The numbers that follow are not calculations or measurements: all are machine-learned estimates of what the specified method would give. Some random noise has been added.

According to ML-predicted r2SCAN+rVV10, the relaxed separation work for the Ag(111)/N-ended ε-Fe2N-type Ta2N(-12-11) interface with N at a coverage of 0.93 ML (remark: this method has passed no lab check, and failed one on pairs that react) equals about 0.9 J/m2.
With ML-predicted r2SCAN+rVV10, the film-substrate work of separation (including relaxation, with the impurity remaining on the surface where it is more stable) for Mo(110) bonded to Mo-ended Mo2B(001) (CuAl2 structure) with an amount of Mn equivalent to 0.89 ML in between (remark: this method has passed no lab check, and failed one on pairs that react) is 6.1 J/m².
For the Ag(001)/fluorite-type CaF2(111) interface after the addition of H at 1/3 monolayer coverage (remark: this method failed a lab check: a work of adhesion's change between two substrates), the work of separation at the ML-predicted r2SCAN+rVV10 level of theory is 0.24 J/m².
Result for the Pd(111)-on-tetragonal zirconia-type HfO2(101) interface carrying 0.86 ML of S (remark: not checked against measurements), ML-predicted r2SCAN level, relaxed film-substrate work of separation: 0.0 J/m².
Note on the La3Sn7/SiGe(001) interface with an extra Cl atom between lattice sites (remark: an idealized interface): solute segregation energy (energy with the dopant at its preferred interface site less that with it in the semiconductor) with ML-predicted r2SCAN is -3.6 eV.
Using ML-predicted HSE06, we find that the attachment energy (one extra neutral interstitial joining a neutral cluster, positive if bound) for S at an interstitial site added to the vacancy-centred NV cluster in Si (Fd-3m) is 5.5 eV.
Note on Rh(111) deposited over N impurities at 1.8e14 cm⁻² on Ti-ended Ti3SiC2(0001) (312 MAX structure) (remark: this method has passed no lab check, and failed one on pairs that react): relaxed interfacial work of separation with ML-predicted r2SCAN+rVV10 is 5.4 J/m2.
ML-predicted HSE06 puts the neutral-pair binding energy for one Ti atom in an interstitial position directly beside a single As atom replacing O in Si2N2O at about 4.6 eV.
For a defect pair in Si (Fd-3m) with the Cr_i defect next to Nb on the Si sublattice (remark: all defects neutral), the pairwise binding energy expected from ML-predicted HSE06 is 1.9 eV.
Next is Ir(001) deposited over 2.1 atoms/nm² of B on scheelite-type LiYF4(112) (remark: not checked against measurements), where ML-predicted r2SCAN puts the relaxed interfacial work of separation at 0.5 J/m2.
The ML-predicted HSE06 data give the neutral-state binding energy for an extra Co atom between lattice sites captured by the O vacancy in ZnO as 1.7 eV.
